# Predictions of a model fitted to DFT

Calculations on a film of Cu(001) on SnO₂(101) with ML-r²SCAN+rVV10 with HSE06 band edges yield a Schottky barrier to the conduction band of 0.0 eV.
Calculations on NbNiAg₃O₅ [P-1, #2] with ML-r²SCAN+U yield an effective mass of a hole (m*_h) of 2.3 mₑ.
Calculations on a crystalline Si₃Nb gate on a-ZrO₂ with ML-r2SCAN (remark: a learned potential made the glass; this method failed a lab check) yield a gate electrode EWF of 3.9 eV.
Calculations on KV₄O₁₃As [Cmcm, #63] with ML-r2SCAN yield an enthalpy of formation of -2.3 eV per atom.
Calculations on the interface of Al₀.₅₆₂₅Ga₀.₄₃₇₅N with In₀.₀₆₂₅Al₀.₉₃₇₅N, strained to GaN (0001) with ML-HSE06 + SOC (remark: this method failed a lab check) yield a valence band lineup (Al₀.₅₆₂₅Ga₀.₄₃₇₅N measured from In₀.₀₆₂₅Al₀.₉₃₇₅N) of 0.2 eV.
With ML-r²SCAN+rVV10, we obtain for amorphous Al61Ni21B18 oxide (remark: a learned potential made the glass) a density of 3.3 g/cm3.
Calculations on SnHg₂Y₂ [C2/m, #12] with ML-r2SCAN yield an estimated energy gap of 0.0 eV.
With ML-r²SCAN, quasi-harmonic to first order, we obtain for Co2ZrAl [I4/mmm] a r2SCAN-calculated average linear thermal expansivity at T = 300 K of 9 ×10⁻⁶ K⁻¹.
With ML-r2SCAN, we obtain for a CoPt gate on a-HfSiO₄ (remark: a learned potential made the glass; this method failed a lab check) a gate electrode EWF of 5.1 eV.
Calculations on BaTi₄P₂Ir₂Pd₁₅ [R3m, #160] with ML-r2SCAN yield a bare plasma frequency ω_pl of 2.2 eV.
With ML-HSE06, we obtain for MnMg₄Se₅ [I-4, #82] an electronic dielectric constant of 4.4.
Calculations on amorphous Te₆₀S₂₁Ge₁₉ with ML-r²SCAN+rVV10 (remark: a learned potential made the glass) yield a formation energy E_f of 0.0 eV per atom.